| crystal | symmetry | case | theory | remark | result |
|---|---|---|---|---|---|
| HfC in contact with InGaP2(001) | - | - | ML-r²SCAN | - | areal energy density of the interface 0.50 J/m2 |
| cadmium strontium niobium oxide (Cd3SrNb2O9) | P-3m1 | (01-12) surface plane | ML-r²SCAN | - | ionization potential (IP) 6.13 eV |
| bismuth aluminum selenide (BiAlSe) | P2_1/m | - | ML-r²SCAN+rVV10 | - | electron effective mass m* 0.30 m₀ |
| hexagonal close-packed W | - | isolated In impurity | ML-r²SCAN+rVV10 | - | solution energy relative to the elemental solute 2.12 eV |
| CsCuFe2Se4 | Ccc2 | (010) surface | ML-r²SCAN | - | ionization potential (IP) 3.83 eV |
| DyH2(111) grown on MoB2(01-12) | - | - | ML-r²SCAN+rVV10 | this method failed a lab check | work per unit area to separate the interface into two free surfaces 2.81 J/m2 |
| TiIr3(110)/CaGa4O7(100) Schottky contact | - | - | ML-r²SCAN+rVV10 with HSE06 band edges | this method failed a lab check | electron Schottky barrier 1.13 eV |
| bismuth scandium oxide (BiScO4) | Cmmm | interstitial H atom | ML-HSE | further charges may be stable | (0/+1) charge transition level above the VBM 1.74 eV |
| Rh2VAl intermetallic | Fm-3m | (110) surface plane | ML-r²SCAN+rVV10 | - | surface energy per unit area 2.23 J/m2 |
| HgZn7Te8O32 | C2 | - | ML-r²SCAN | without LO-TO splitting | maximum zone-center phonon frequency (no LO-TO splitting) 780 cm^-1 |
| ordered Mg0.25Hg0.75Te | P4_2/mnm | - | ML-r²SCAN | - | electronic dielectric permittivity ε_el (r2SCAN meta-GGA) 10.5 |
| Pt(001)/B2O3(01−11) (trigonal boria structure) interface | - | - | ML-r²SCAN+rVV10 with HSE06 band edges | - | electron Schottky barrier 4.12 eV |